These calculated values have been blurred a little, so none is exact

A H_i interstitial beside substitutional strontium on the lanthanum sublattice in hexagonal La2O3 was studied in approximate HSE06, where its 0/-2 level relative to the VBM equals 3.17 eV.
Within approximate HSE06, Hf on Ga's site next to interstitial O in beta-Ga2O3 is found to have a +1/-1 charge-state transition energy above the VBM of 1.91 eV.
C on O's site next to interstitial Cu in α-quartz SiO2 was studied in approximate HSE06, where its ε(0/-1) above the valence band maximum equals 4.68 eV.
Substitutional Ca on the Y sublattice in cubic Y2O3 was studied in approximate HSE06 (remark: the host may rearrange around Ca_Y(+1)), where its ε(+1/0) above the valence band maximum equals 0.64 eV.
Within approximate HSE06, P on Si's site next to interstitial C in 4H-SiC is found to have a location of ε(0/-1) above the valence band edge of 1.81 eV.
Within approximate HSE06, a nearest-neighbor pair of a vacancy on the N site and C substituting for N in bulk hexagonal BN (remark: C_N–v_N(+2) has rearranged away from the named sites) is found to have a transition level for +2/+1 relative to the VBM of 0.73 eV.
Within approximate HSE06, a V_O vacancy beside a F atom occupying an O site in polar orthorhombic HfO2 is found to have a position of the +3/+2 level above the VBM of 3.66 eV.
The Be_Ga-V_Ga pair in CuAu-I ordered InGaAs2 in P-4m2 (an ordered alloy) was studied in approximate HSE06 (remark: Be_Ga–v_Ga can rearrange into a lower defect), where its position of the -2/-3 level above the VBM equals -0.11 eV.
The As_Si-C_Si pair in diamond cubic Si in Fd-3m was studied in approximate HSE06, where its 0/-1 level, VBM-referenced equals 1.6 eV.
Within approximate HSE06, Mg on Ga's site next to interstitial F in wurtzite GaN (remark: Mg_Ga–F_i can rearrange into a lower defect) is found to have a ε(-1/-2) above the valence band maximum of 1.58 eV.
Within approximate HSE06, a complex of interstitial hydrogen and a nitrogen interstitial in wurtzite AlN is found to have a 0/-2 level relative to the VBM of 4.7 eV.
Si occupying one Al site in the first coordination shell of Si on the Al sublattice in α-Al2O3 in R-3c was studied in approximate HSE06, where its ε(+2/-2) referenced to the valence band edge equals 6.5 eV.